CaCl2·2H2O [No. 15]; ML-HSE06; optical dielectric constant 2.5
monolayer MoS2 on Mo(110); ML-r2SCAN+rVV10 with HSE06 band edges (remark: this method failed a lab check); electron Schottky barrier 0.8 eV